Surrogate-model predictions

ML-estimated r2SCAN+rVV10 gives the GdScO3 (110)/Ca3Ti2O7 (110) interface a work per unit area to separate the interface into two free surfaces of 2.42 J/m2.
ML-estimated r2SCAN+rVV10 predicts that the YGe3 (010)/hexagonal ZnS (10-10) [4H polytype] interface (remark: this method failed a lab check: work of separation) has a work per unit area to separate the interface into two free surfaces of 1.6 J/m2.
ML-estimated r2SCAN+rVV10 gives the AuSn (10-10)/cubic GeTe (111) interface (remark: this method failed a lab check: work of separation) a work per unit area to separate the interface into two free surfaces of 0.69 J/m2.
ML-estimated r2SCAN+rVV10 gives Si-terminated W5Si3 (110) (W5Si3 type) with a Cu3Au (111) overlayer (remark: this method has passed no lab check, and failed one on pairs that react) a reversible work per unit area to separate the interface into two free surfaces of 2.71 J/m2.
ML-estimated r2SCAN+rVV10 gives the Fe (111)/ZnSe (111)A interface (remark: this method failed a lab check: work of separation) a work per unit area to separate the interface into two free surfaces of 1.71 J/m2.
ML-estimated r2SCAN+rVV10 predicts that the Nb3Si2 (110)/HfB2 (0001) interface has a work per unit area to separate the interface into two free surfaces of 4.7 J/m2.
ML-estimated r2SCAN+rVV10 gives the Nb2O5 (100)/LaGaO3 (110) interface a work per unit area to separate the interface into two free surfaces of 1.59 J/m2.